ML-r2SCAN+rVV10 predicts that V2B3(111) with a MgPd(110) overlayer, lattice match 2 (remark: this method failed a lab check) has an interface separation energy of 2.80 J/m².
ML-r2SCAN+rVV10 gives Zn2SnO4(010) [spinel (110)] with a Xe(110) overlayer (remark: this method failed a lab check) an interface separation energy of 0.25 J/m².
ML-r2SCAN+rVV10 gives P21/m PbTi3O7(001) on P4/nmm BaHfN2(001) (remark: this method failed a lab check) an interface separation energy of 1.66 J/m².
ML-r2SCAN+rVV10 gives Ge2Sb2Te5(0001) with a SiO2(110) (I-42d) overlayer (remark: this method failed a lab check) an interface separation energy of 0.59 J/m².
ML-r2SCAN+rVV10 predicts that Fm-3m Co2FeSi(110) on P41212 TeO2(101) (remark: this method failed a lab check) has an interface separation energy of 1.33 J/m².
ML-r2SCAN+rVV10 gives PbS(111) with a Ge2As2Te5(0001) overlayer (remark: this method failed a lab check) an interface separation energy of 0.32 J/m².
ML-r2SCAN+rVV10 predicts that KBr(110) with an YP(100) overlayer (remark: this method failed a lab check) has an interface separation energy of 0.40 J/m².
ML-r2SCAN+rVV10 gives Pnma Cd2GeAs4(001) on P-1 HfZrO4(001) [baddeleyite (001)] (remark: this method failed a lab check) an interface separation energy of 0.63 J/m².
ML-r2SCAN+rVV10 gives InGaN2(010) [wurtzite (10-10)] with a Rb2S3(010) overlayer (remark: this method failed a lab check) an interface separation energy of 0.83 J/m².
ML-r2SCAN+rVV10 predicts that Zn2SnO4(101) [spinel (111)] with a tetragonal PbTiO3(100) overlayer (remark: this method failed a lab check) has an interface separation energy of 1.78 J/m².
ML-r2SCAN+rVV10 predicts that Cu2CdGeTe4(001) with a CaPtF6(01-12) overlayer (remark: this method failed a lab check) has an interface separation energy of 0.28 J/m².
ML-r2SCAN+rVV10 predicts that SrTiO3(100) with an Ag2BaGeS4(110) overlayer (remark: this method failed a lab check) has an interface separation energy of 0.80 J/m².
ML-r2SCAN+rVV10 gives MoSi2(110) with a Pd3Te2(010) overlayer, lattice match 4 (remark: this method failed a lab check) an interface separation energy of 2.45 J/m².
ML-r2SCAN+rVV10 gives Au(111) with a CdAs2(100) overlayer (remark: this method failed a lab check) an interface separation energy of 1.30 J/m².
ML-r2SCAN+rVV10 gives CaIn2P2(0001) with a PbCl2(100) overlayer, lattice match 3 (remark: this method failed a lab check) an interface separation energy of 0.93 J/m².
ML-r2SCAN+rVV10 predicts that Sm2O2Se(01-11) with a Ba2MgWO6(110) overlayer (remark: this method failed a lab check) has an interface separation energy of 0.90 J/m².
ML-r2SCAN+rVV10 predicts that Cu(110) with a hexagonal CdS(10-10) overlayer, lattice match 2 (remark: this method failed a lab check) has an interface separation energy of 1.49 J/m².
ML-r2SCAN+rVV10 gives CaMg2Sb2(10-11) with a LiF(100) overlayer (remark: this method failed a lab check) an interface separation energy of 0.35 J/m².
ML-r2SCAN+rVV10 predicts that RuSi(100) with a RhSi(100) overlayer, lattice match 2 (remark: this method failed a lab check) has an interface separation energy of 3.55 J/m².
ML-r2SCAN+rVV10 predicts that BiOCl(001) with a RbSmS2(0001) overlayer (remark: this method failed a lab check) has an interface separation energy of 0.20 J/m².
ML-r2SCAN+rVV10 predicts that AlPO4(10-10) with an YPt3(100) overlayer, lattice match 2 (remark: this method failed a lab check) has an interface separation energy of 0.98 J/m².
ML-r2SCAN+rVV10 gives Bi2Se3(0001) with a Cu3Al(001) overlayer (remark: this method failed a lab check) an interface separation energy of 0.72 J/m².
ML-r2SCAN+rVV10 predicts that ZnO(11-20) with a CdCN2(01-12) overlayer (remark: this method failed a lab check) has an interface separation energy of 0.88 J/m².
ML-r2SCAN+rVV10 predicts that MoSe2(0001) with a MgPd(100) overlayer (remark: this method failed a lab check) has an interface separation energy of 1.05 J/m².